ML estimates for possibly hypothetical materials (not first-principles results).

Crystal & Space group & Theory & Conduction band spin splitting parameter α$_c$ [eV Å] \\
\hline
Hg$_4$NaK$_7$H$_{32}$N$_{16}$ & P2$_1$ & ML-r2SCAN + spin-orbit coupling & 0.0738 \\
W$_2$U$_2$Rb$_2$O$_{13}$ & P2$_1$2$_1$2$_1$ & ML-r2SCAN + spin-orbit coupling & 0.1815 \\
Pb$_3$RaSe$_4$ & I4/mmm & ML-r2SCAN + spin-orbit coupling & 0.0000 \\
RbCdCl$_3$ (rubidium cadmium trichloride) & Pnma & ML-r2SCAN + spin-orbit coupling & 0.0000 \\
KMnPO$_4$ (potassium manganese(II) phosphate) & P2$_1$/m & ML-r2SCAN + spin-orbit coupling & 0.0000 \\
K$_2$Ge$_2$S$_5$·H$_2$O & P1 & ML-r2SCAN + spin-orbit coupling & 0.0664 \\
K2 Li2 Sb2 Zn1 & R-3m & ML-r2SCAN + spin-orbit coupling & 0.0000 \\
SnMg$_2$I$_6$ & C2/m & ML-r2SCAN + spin-orbit coupling & 0.0000 \\